# Properties predicted by machine learning (not first-principles results)

[ML-r2SCAN] Al4Ag3CuLa2 (P-4m2): C_abs/V of a small sphere in water (400–700 nm) = 25 μm²/μm³
[ML-r2SCAN] InPt8Te2 (C2/m): maximum plasma energy ħω_p = 3.6 eV
[ML-PBEsol] Ga3AuCa2 (Fmmm): DOS at the Fermi level = 0.42 per eV per atom
[ML-r²SCAN+U] CdSe2O5 (R3), at T = 300 K: isochoric heat capacity per unit volume = 2.1 MJ/(m³ K)
[ML-r²SCAN + spin-orbit coupling] Ho3LaSe6 (P21/m): conduction band spin splitting parameter αc = 0.000 eV Å
[ML-r²SCAN+rVV10 shifted to the HSE06 gap] Fr3La3HgBi4S13 (P2/c): refractive index along the c axis at 589 nm = 3.0
[ML-r2SCAN] ZrCrAg2O6 (R3): energy of cohesion = 5.0 eV per atom
[ML-r²SCAN+rVV10 with HSE06 band edges] CaMg2As2(0001) covered by LaSeF(0001): conduction band step from CaMg2As2 to LaSeF = -0.9 eV